Estimates, from a fitted model

Ge2Mn3N4H12Se7 — ML-estimated volume per atom: 16.19 Å^3

Ba0.9Na0.1 — ML-estimated volume per atom: 59.9 Å^3

TbCsV4O12 — ML-estimated volume per atom: 16.14 Å^3

Cs2AgBiI2.11Br3.89 — ML-estimated volume per atom: 38.5 Å^3

C4Li10O13 (P-1) — ML-estimated volume per atom: 9.13 Å^3

Zn3BNbO7 — ML-estimated volume per atom: 11.09 Å^3

NI3O4Cl10 — ML-estimated volume per atom: 24.9 Å^3

CdAgSb — ML-estimated volume per atom: 22.5 Å^3